Surrogate-model predictions for materials that may not exist:

Q: What does ML-r²SCAN with HSE06 band edges give for Rh3Te2 on top of 3C-SiC (110) (remark: this method failed a lab check)?
A: The Φ_Bn is 0.67 eV.

Q: What does ML-r²SCAN+rVV10 give for monoclinic Mg9Bi2Te6 (1 0 1) (space group C2) (from the bulk band edges)?
A: The ionisation energy is 5.20 eV.

Task: estimate the ML-r²SCAN+rVV10 result for a-Ta2O5-Al2O3-SiO2-ZrO2 (34.8 mol% Al2O3, 13.9 mol% SiO2 and 12.2 mol% ZrO2, balance Ta2O5) (remark: a learned potential made the glass).
Answer: tensile modulus 105 GPa

Task: estimate the ML-r²SCAN result for Er12Ta2In3Cu2S10 (space group Pm).
Answer: room-temperature resistivity 75 μΩ-cm